Values estimated by a neural network for known or invented materials

ML-r2SCAN+rVV10 with HSE06 band edges gives a Te antisite on the Al site (Te_Al) in orthorhombic RaAlTe₂H₃Pt₂ in Ibam, #72 (in the growth limit that most favours this defect) (remark: further charges may be stable) a ΔE_f(q = +1) with the Fermi energy at the VBM of 1.3 eV.
ML-r2SCAN with HSE06 band edges predicts that a Si-for-La substitution (Si_La) in tetragonal MgLa₂O₄ in P4₁22, #91 (in the growth limit that most favours this defect) (remark: further charges may be stable) has a ΔE_f(q = +1) with the Fermi energy at the VBM of -0.7 eV.
ML-r2SCAN+rVV10 with HSE06 band edges predicts that a Li-for-Cd substitution (Li_Cd) in tetragonal Cd₅TeS₄ in I4̄m2, #119 (in the growth limit that most favours this defect) (remark: further charges may be stable) has a ΔE_f(q = +1) with the Fermi energy at the VBM of 1.3 eV.
ML-r2SCAN with HSE06 band edges gives a Cl-for-O substitution (Cl_O) in orthorhombic BaAl₄O₇ in Pnma, #62 (in the growth limit that most favours this defect) (remark: further charges may be stable) a ΔE_f(q = +1) with the Fermi energy at the VBM of -2.6 eV.